# Learned estimates of DFT results for real and hypothetical materials

compound  symmetry  case  method  remark  result
PdGa2Te4  I4/m  -  ML-r2SCAN  -  CBM effective mass 0.44 m₀
amorphous Ti38Ta34Si28 oxide  -  -  ML-HSE06  a learned potential made the glass  predicted bandgap with tail states 4.38 eV
Ba3In2Sn30Se28Br9  I-4  -  ML-r²SCAN+rVV10  -  predicted energy gap 0.00 eV
amorphous As33Sb14Se53  -  -  ML-r²SCAN+D3  a learned potential made the glass  formation energy -0.05 eV/atom
Zr7Te12  P3m1  -  ML-r2SCAN  -  K_0 25.0 GPa
InAs(110)–NbGa3 interface  -  -  ML-r2SCAN  -  γ_int 1.15 J/m²
Na(110) coating on SrF2(110) (fluorite structure)  -  -  ML-r²SCAN+rVV10 with HSE06 band edges  -  Schottky barrier height for electrons 1.81 eV
non-crystalline Se-Sb-La-Sn (26 at.% Sb, 12 at.% La and 11 at.% Sn, balance Se)  -  -  ML-r²SCAN with HSE06's shift  a learned potential made the glass; this method failed a lab check  predicted Tauc-plot optical bandgap 1.12 eV
Ca3SbO6  R-3  (11-20) surface  ML-r2SCAN  -  surface formation energy 0.79 J/m²
cubic CsBr(110)/rhombohedral Bi2Te2S(0001)  -  -  ML-r²SCAN+rVV10 with HSE06 band edges  -  VBO (film − the substrate) -1.03 eV
BeCd3Se4  I-42m  neutral vacant selenium site, Se-rich limit  ML-r2SCAN  -  defect formation enthalpy ΔH_f 2.78 eV
SnKCsTe3  P2_1/m  -  ML-HSE06  -  predicted energy gap 1.16 eV
Fe5Hf2TaB2  P4/mbm  -  ML-r2SCAN  -  free-carrier plasma frequency 2.01 eV
Ge(111)–WIr3 interface  -  -  ML-r²SCAN with HSE06 band edges  this method failed a lab check  Schottky barrier height for electrons 0.64 eV
F-43m BeS(110) on P21/c La2SiO5(010)  -  -  ML-r²SCAN+rVV10 with HSE06 band edges  -  VBO (film − the substrate) 1.21 eV
amorphous Si78W22 oxynitride with 22% N  -  -  ML-r²SCAN+rVV10  a learned potential made the glass  elastic modulus 86 GPa
iron diselenide (FeSe2)  Pnnm  phosphorus-on-selenium substitution, defect formation energy minimized over growth conditions  ML-r²SCAN with HSE06 band edges  further charges may be stable  energy of defect formation with the Fermi level at the gap centre 0.62 eV
GaWC  Cmcm  neutral vacant gallium site, Ga-rich limit  ML-r2SCAN  -  defect formation enthalpy ΔH_f 0.52 eV
Cr3AlMn2SeS7  Pmn2_1  -  ML-r2SCAN  -  effective mass of holes 3.12 m₀
AlIn13SnTe3P3  Imm2  -  ML-r²SCAN+rVV10  -  predicted energy gap 0.00 eV
ZnZrHfGe3Se  P2_1/m  -  ML-r2SCAN  -  predicted energy gap 0.00 eV
LiSiO2Br  R3  -  ML-r²SCAN+rVV10  -  K_0 28.8 GPa
P41212 SiO2(100) on F-43m ZnS(110)  -  -  ML-r²SCAN+rVV10 with HSE06 band edges  -  VBO (film − the substrate) -2.10 eV
Si(110)–MgPd interface  -  -  ML-r2SCAN  -  γ_int 0.53 J/m²